Surrogate-model predictions

According to surrogate r2SCAN+rVV10, tetragonal MnO₂(100) grown on tetragonal PbTiO₃(100) has a work of separation (WoS) of 1.31 J m-2. According to surrogate r2SCAN+rVV10, cubic Laves phase MgCu₂(100) grown on monoclinic TiS₃(001) (remark: this method failed a lab check: work of separation) has a work of separation (WoS) of 1.21 J m-2.